Machine-learning estimates, not calculations

When the TiB2(0001)/TiSi2(001) [Fddd] interface is calculated with ML-predicted r2SCAN+rVV10, the ideal work of separation (W_sep) is 4.65 J/m2.
When the CoSi2(111)/HoRh(111) interface is calculated with ML-predicted r2SCAN+rVV10, the ideal work of separation (W_sep) is 3.86 J/m2.
When P63/mcm Y5Si3(0001) on Fm-3m InTe(111) is calculated with ML-predicted r2SCAN+rVV10, the ideal work of separation (W_sep) is 2.22 J/m2.
When the Ti3SiC2(0001)/SrSn(010) interface is calculated with ML-predicted r2SCAN+rVV10, the ideal work of separation (W_sep) is 1.73 J/m2.
When a Zr(0001)/Sr-terminated SrZrO3(101) stack is calculated with ML-predicted r2SCAN+rVV10 (remark: this method failed a lab check: a work of adhesion's change between two substrates), the separation work is 1.53 J/m2.
When the YP(100)/SrAg5(0001) interface is calculated with ML-predicted r2SCAN+rVV10, the ideal work of separation (W_sep) is 1.29 J/m2.
We ran ML-predicted r2SCAN+rVV10 on Pm-3m SrMg(111) on F-43m InP(110) (remark: this method failed a lab check: work of separation) and found that its ideal work of separation (W_sep) is 1.51 J/m2.
We ran ML-predicted r2SCAN+rVV10 on Pnma Ir2Si(010) on Pm-3m RuAl(100) and found that its ideal work of separation (W_sep) is 5.16 J/m2.
We ran ML-predicted r2SCAN+rVV10 on the rhombohedral MoS2(0001)/Xe(111) interface and found that its ideal work of separation (W_sep) is 0.15 J/m2.
We ran ML-predicted r2SCAN+rVV10 on the PrH2(111)/AgInS2(101) interface (remark: this method failed a lab check: work of separation) and found that its ideal work of separation (W_sep) is 1.48 J/m2.
We ran ML-predicted r2SCAN+rVV10 on the Pt6Si5(001)/BaAg2(011) interface and found that its ideal work of separation (W_sep) is 1.92 J/m2.
When the CaS(100)/SrP(10-10) interface is calculated with ML-predicted r2SCAN+rVV10, the ideal work of separation (W_sep) is 0.81 J/m2.